{"compound": "germanium disulfide", "space_group": "P2₁/c", "system": "phosphorus-on-sulfur substitution, in the growth that favours it most", "method": "ML-r²SCAN+rVV10 with HSE06 band edges", "remark": "further charges may be stable", "formation energy ΔE_f with the Fermi level at the center of the bandgap [eV]": 1.21}